Machine-learning estimates, not calculations

When a Be–Na defect pair (Be_Hf–Na_Hf) in monoclinic hafnium oxide is calculated with ML-predicted HSE06, the pairing energy (positive if bound) for Be_Hf× + Na_Hf• → (Be_Hf-Na_Hf)• is 1.73 eV.

We ran ML-predicted HSE06 on a Cd–Zr defect pair (Cd_Y–Zr_Y) in cubic yttrium oxide and found that its pairing energy (positive if bound) for Cd_Y× + Zr_Y• → (Cd_Y-Zr_Y)• is 0.25 eV.

We ran ML-predicted HSE06 on Ca on Zr's site next to Ga on O's site in HfZrO4 (Pc) (an ordered alloy) and found that its pairing energy (positive if bound) for Fermi energy at mid-gap is 1.6 eV.

We ran ML-HSE06 on Al on Ti's site next to Y on Ti's site in rutile TiO2 (P42/mnm) and found that its pairing energy (positive if bound) for Al_Ti′ + Y_Ti′ → (Al_Ti-Y_Ti)′′ is 0.02 eV.

When Bi on C's site next to interstitial Cu in 4H-SiC (P63mc) is calculated with ML-estimated HSE06, the pairing energy (positive if bound) for Bi_C• + Cuᵢ• → (Bi_C-Cuᵢ)•• is -0.13 eV.

We ran estimated HSE06 on a Mg–vacancy defect pair (Mg_Ga–V_Ga) in gallium phosphide and found that its pairing energy (positive if bound) for Mg_Ga′ + V_Ga′′′ → (Mg_Ga-V_Ga)′′′′ is -0.94 eV.

When Sr on Ga's site next to interstitial Co in zinc-blende GaAs (F-43m) is calculated with ML-HSE06, the pairing energy (positive if bound) for Sr_Ga′ + Coᵢ• → (Sr_Ga-Coᵢ)× is 0.5 eV.

When Mo on Ge's site next to Ta on Ge's site in α-quartz GeO2 (P3121) is calculated with ML-HSE06, the pairing energy (positive if bound) for Mo_Ge• + Ta_Ge• → (Mo_Ge-Ta_Ge)•• is -0.35 eV.

We ran ML-predicted HSE06 on a Na–Sn defect pair (Na_Si–Sn_Si) in α-quartz silica (P3₂21) and found that its pairing energy (positive if bound) for Na_Si′′ + Sn_Si× → (Na_Si-Sn_Si)′′ is 0.45 eV.

We ran ML-HSE06 on a Be–Cd defect pair (Be_Al–Cd_Al) in aluminum nitride and found that its pairing energy (positive if bound) for Be_Al′ + Cd_Al′ → (Be_Al-Cd_Al)′′ is -0.45 eV.

We ran ML-predicted HSE06 on F on O's site next to Sc on La's site in hexagonal La2O3 (P-3m1) and found that its pairing energy (positive if bound) for F_O• + Sc_La× → (F_O-Sc_La)• is 0.22 eV.

When an As–vacancy defect pair (As_N–V_N) in beta-silicon nitride (P6₃/m) is calculated with ML-estimated HSE06, the pairing energy (positive if bound) for As_N× + V_N× → (As_N-V_N)× is 1.21 eV.